| Crystal | Method | Electron Schottky barrier [eV] |
|---|---|---|
| rutile-type SiO2 (100) with a Cu3Au (111) overlayer | ML-r2SCAN+rVV10 with HSE06 band edges | 2.55 |
| PbWO4 (001) with a TiN (001) overlayer | ML-r2SCAN+rVV10 with HSE06 band edges | 0.64 |
| NaTaO3 (010) with a Ga (010) overlayer | ML-r2SCAN+rVV10 with HSE06 band edges | 0.34 |
| GaN (10−10) with a Co (0001) overlayer | ML-r2SCAN+rVV10 with HSE06 band edges | 1.33 |
| BaSO4 (100) with a Cu (111) overlayer | ML-r2SCAN+rVV10 with HSE06 band edges | 3.33 |
| tetragonal zirconia-type ZrO2 (001) with a K (110) overlayer | ML-r2SCAN+rVV10 with HSE06 band edges | 0.46 |
| SrMoO4 (112) with a NiAl (110) overlayer | ML-r2SCAN+rVV10 with HSE06 band edges | 0.85 |
| Sc2Si2O7 (111) with a V (110) overlayer | ML-r2SCAN+rVV10 with HSE06 band edges | 1.76 |
| YPO4 (100) with a Rh (111) overlayer | ML-r2SCAN+rVV10 with HSE06 band edges | 4.04 |
| corundum-type Ga2O3 (11−20) with a Nb (110) overlayer | ML-r2SCAN+rVV10 with HSE06 band edges | 0.30 |
| SrO (110) with a CoAl (110) overlayer | ML-r2SCAN+rVV10 with HSE06 band edges | 1.53 |
| ThO2 (111) with an Au (111) overlayer | ML-r2SCAN+rVV10 with HSE06 band edges | 3.35 |
| Li-terminated LiAlO2 (101) with a Pd (111) overlayer | ML-r2SCAN+rVV10 with HSE06 band edges | 3.38 |
| brookite-type TiO2 (110) with a Ba (110) overlayer | ML-r2SCAN+rVV10 with HSE06 band edges | 0.22 |
| SrO-terminated SrTiO3 (001) with an Ir (111) overlayer | ML-r2SCAN+rVV10 with HSE06 band edges | 1.84 |
| AlF3 (10−10) with a Cu3Au (111) overlayer | ML-r2SCAN+rVV10 with HSE06 band edges | 2.61 |
| α-cristobalite-type SiO2 (101) with a CoAl (110) overlayer | ML-r2SCAN+rVV10 with HSE06 band edges | 3.92 |
| MgWO4 (010) with a CuZn (110) overlayer | ML-r2SCAN+rVV10 with HSE06 band edges | 0.96 |
| Na2O (110) with a Sb (0001) overlayer | ML-r2SCAN+rVV10 with HSE06 band edges | 1.22 |
| MgTiO3 (0001) with a TiN (001) overlayer | ML-r2SCAN+rVV10 with HSE06 band edges | 0.73 |
| LiAlO2 (100) with a Pt3Sn (111) overlayer | ML-r2SCAN+rVV10 with HSE06 band edges | 3.02 |
| β-gallia-type Ga2O3 (010) with a RuAl (110) overlayer | ML-r2SCAN+rVV10 with HSE06 band edges | 0.81 |
| V2O5 (001) with a Ga (010) overlayer | ML-r2SCAN+rVV10 with HSE06 band edges | 0.37 |
| corundum-type In2O3 (0001) with a Ga (010) overlayer | ML-r2SCAN+rVV10 with HSE06 band edges | -0.58 |